# ML estimates for possibly hypothetical materials (not first-principles results)

indium [I4/mmm], dilute Mn dopant | ML-r2SCAN | enthalpy of dissolution of the solute from its elemental form: 0.41 eV
MoSeS [P-3m1], (0001) surface, from the bulk band edges | ML-HSE06 | VBM depth below vacuum: 5.46 eV
CaYMg<sub>5</sub>Cu<sub>3</sub>Te<sub>3</sub> [Imma] | ML-r2SCAN | free-carrier plasma frequency: 2.99 eV
GdPd<sub>2</sub>Al [Pnma] | ML-r2SCAN | shear modulus: 34.4 GPa
interface between largely disordered La and ZrO<sub>2</sub>, with 2 O/nm² at the interface | ML-r2SCAN (remark: a learned potential made the glass) | unrelaxed work of separation: 4.53 J/m²
Sr<sub>2</sub>TiPt<sub>4</sub>Ga<sub>3</sub> [P-4m2] | ML-r2SCAN | ΔH<sub>f</sub>: -0.92 eV atom⁻¹
β-AlIn<sub>0.25</sub>Ga<sub>0.75</sub>O<sub>3</sub>/β-Al<sub>1.5</sub>In<sub>0.5</sub>O<sub>3</sub> heterojunction (substrate: β-Al<sub>1.25</sub>Ga<sub>0.75</sub>O<sub>3</sub>(001)) | an ML model of a dielectric-dependent hybrid + SOC (remark: this method failed a lab check) | hole barrier from β-AlIn<sub>0.25</sub>Ga<sub>0.75</sub>O<sub>3</sub> into β-Al<sub>1.5</sub>In<sub>0.5</sub>O<sub>3</sub>: 0.08 eV
ZnFe<sub>3</sub>O<sub>4</sub> [Aem2] | ML-r2SCAN+U | shear modulus: 37.8 GPa
SrNbPdAs2 [I-4m2] | ML-r2SCAN | ΔH<sub>f</sub>: -0.84 eV atom⁻¹
Sr<sub>2</sub>BiNbO<sub>6</sub> [R3m] | ML-r2SCAN | ΔH<sub>f</sub>: -2.66 eV atom⁻¹
Ta [Im-3m], dilute Rh solute | ML-r2SCAN | enthalpy of dissolution of the solute from its elemental form: -1.49 eV
NbCr [Pm-3m] | ML-r2SCAN | resistivity ρ at 300 K: 10.8 micro-ohm cm
Ca<sub>6</sub>Au<sub>5</sub>As [Immm] | ML-r2SCAN | shear modulus: 23.9 GPa
Os (0001)/PdCoO<sub>2</sub> (01−12) interface | ML-r2SCAN+rVV10 (remark: this method failed a lab check) | interfacial work of separation: 2.60 J/m²
pyrite CuS<sub>2</sub> (100)/1:2 ordered perovskite Ba<sub>3</sub>MgNb<sub>2</sub>O<sub>9</sub> (10-12) junction | ML-r2SCAN+rVV10 (remark: this method failed a lab check) | interfacial work of separation: 0.70 J/m²
Ca<sub>5</sub>La<sub>2</sub>Pd<sub>3</sub> [Immm] | ML-r2SCAN | predicted energy band gap: 0.00 eV
BaAg<sub>2</sub>VSeS<sub>3</sub> [P1] | ML-r2SCAN | resistivity ρ at 300 K: 129 micro-ohm cm
NaIr<sub>4</sub>B<sub>12</sub>(100) surface [Im-3] | ML-r2SCAN | workfunction: 4.52 eV
ZnGa<sub>35</sub>N<sub>36</sub> [P3m1] | ML-r2SCAN | predicted energy band gap: 0.00 eV
SbAl2Ir6 [C2/m] | ML-r2SCAN | free-carrier plasma frequency: 3.29 eV
In0.75Al0.1875Ga0.0625As/In0.25Al0.75As0.6875Sb0.3125 on Al0.125Ga0.875Sb(001) | ML-HSE06 + SOC (remark: this method failed a lab check) | hole barrier from In<sub>0.75</sub>Al<sub>0.1875</sub>Ga<sub>0.0625</sub>As into In<sub>0.25</sub>Al<sub>0.75</sub>As<sub>0.6875</sub>Sb<sub>0.3125</sub>: -0.08 eV
CrHfAsO [Pmc2<sub>1</sub>] | ML-r2SCAN | predicted energy band gap: 0.00 eV
Cd<sub>0.0625</sub>Mg<sub>0.9375</sub>S/In<sub>0.25</sub>Ga<sub>0.75</sub>P heterojunction (substrate: GaAs(001)) | ML-HSE06 + SOC (remark: this method failed a lab check) | hole barrier from Cd<sub>0.0625</sub>Mg<sub>0.9375</sub>S into In<sub>0.25</sub>Ga<sub>0.75</sub>P: -2.00 eV
Sr<sub>6</sub>Bi<sub>3</sub>Sb [P2<sub>1</sub>/c] | ML-r2SCAN+rVV10 (remark: without LO-TO splitting) | highest-frequency Γ mode without LO–TO splitting: 167 cm-1